Surrogate-model predictions

Sb migration by the vacancy mechanism in CaF2 (space group Fm-3m) (fluorite-type, on Ca's site, paired with a vacancy of Ca, charge -1) was studied in ML-estimated HSE06, where its diffusion barrier equals 2.09 eV.
Within estimated r2SCAN, substitutional Br on the O sublattice diffusing with a O vacancy carrying total charge +1 in La2O3 (hexagonal) is found to have an energy barrier for diffusion (excluding formation) of 2.76 eV.
Diffusing Bi interstitials carrying total charge +5 in Y3Al5O12 (space group Ia-3d) (garnet) was studied in ML-r2SCAN, where its rate-limiting migration barrier equals 2.01 eV.
Within surrogate r2SCAN, interstitial Ge in charge state 0 in zinc-blende CdTe is found to have an energy barrier for diffusion (excluding formation) of 0.6 eV.
Within ML-estimated HSE06, Ga interstitial carrying total charge +1 in rhombohedral LaAlO3 is found to have a rate-limiting migration barrier of 1.23 eV.
Re(Zr) diffusing via V(Zr) in ZrN (space group Fm-3m) (rock-salt) was studied in estimated r2SCAN, where its migration barrier equals 4.03 eV.
Within estimated HSE06, interstitial Te atoms in charge state +2 in SrTiO3 (space group I4/mcm) (tetragonal) is found to have a long-range migration barrier of 1.29 eV.
Vacancy-assisted Sc on Ag sites (with V_Ag) in fcc Ag was studied in estimated r2SCAN, where its energy barrier for diffusion (excluding formation) equals 0.64 eV.
The -2 state of diffusing C interstitials in Si3N4 (β-phase) was studied in ML-estimated HSE06, where its migration energy equals 1.12 eV.
Within ML-predicted r2SCAN, In migration by the interstitial mechanism in ZrSiO4 (space group I41/amd) (zircon-type, charge +1) is found to have a migration barrier of 0.16 eV.
Within ML-estimated r2SCAN, Pt migration by the interstitial mechanism in InGaZnO4 (space group P2/m) (ordered crystalline, charge +1) is found to have a migration barrier of 1.16 eV.
Within estimated r2SCAN, the +1 state of interstitial Ta atoms in Ge (diamond-cubic) is found to have a long-range migration barrier of 1.57 eV.
Within ML-estimated r2SCAN, C migration by the vacancy mechanism in ZnTe (space group F-43m) (zinc-blende, on Te's site, paired with a vacancy of Te, charge +2) is found to have a kinetic barrier to long-range diffusion of 1.57 eV.
Within estimated HSE06, B migration by the interstitial mechanism in GaP (space group F-43m) (zinc-blende, charge 0) is found to have a long-range migration barrier of 0.97 eV.
Au(Ti) diffusing via V(Ti) in C54 TiSi2 was studied in ML-estimated r2SCAN, where its migration enthalpy equals 4.57 eV.
Cr_int with charge 0 in rock-salt MgO was studied in ML-predicted r2SCAN, where its hopping barrier for long-range diffusion equals 0.48 eV.